| formula | space group | method | effective mass of electrons [m_e] |
|---|---|---|---|
| (H3O)2HfF6 | P-3m1 | ML-r2SCAN+rVV10 | 2.8 |
| C4H20MnN4Se18V6 | P-1 | ML-r2SCAN+U+rVV10 | 7.7 |
| BiMn2S2(NbS4) | Pnma | ML-r2SCAN+U | 1.21 |
| IrMn2O2(PO4) | Pnn2 | ML-r2SCAN+U | 2.8 |